Surrogate-model predictions (not calculations):

Compound  Symmetry  Functional  Remark  Result
La4O3N2  C2/m  ML-DFT-r2SCAN  -  hole effective mass mh* 2.2 m₀
amorphous iron-hafnium-phosphorus (70 at.% Fe, 16 at.% Hf and 14 at.% P)  -  ML-DFT-r2SCAN  a learned potential made the glass  gravimetric density 9.0 g/cm³
In3AlAs4O16  I4/mmm  ML-DFT-r2SCAN  -  shear modulus 70 GPa
bilayer TaTe4Cl  -  ML-r2SCAN+rVV10  this method failed a lab check  separation work 0.31 J/m²
Na2Ga2PbSe3Br12  Pna21  ML-r2SCAN+rVV10  -  hole effective mass mh* 7 m₀
strontium(001) on rutile-type zinc fluoride (110)  -  ML-r2SCAN+rVV10  this method failed a lab check  work of interfacial separation per unit area 1.8 J/m²
bismuth(0001)/YPt2(111) stack  -  ML-r2SCAN+rVV10  this method failed a lab check  interface separation energy 1.8 J/m²
YAu3O6  P-1  ML-DFT-r2SCAN  -  static εr 11
Zr3GaC  Pm-3m  ML-DFT-r2SCAN  -  shear modulus 80 GPa
crystalline Pt3Ni on amorphous HfO2  -  ML-DFT-r2SCAN  a learned potential made the glass; this method failed a lab check  effective work function 5.2 eV
Bi8Nb10Ta3Sb  P6_3/mmc  ML-DFT-r2SCAN  -  incompressibility 114 GPa
SiO2/HfO2 (amorphous, oxide dipole layer with Cs/Sm = 75/25)  -  ML-DFT-r2SCAN  a learned potential made the glass; this method failed a lab check; the HfO2 is largely crystalline  threshold voltage shift ΔVth -1.80 V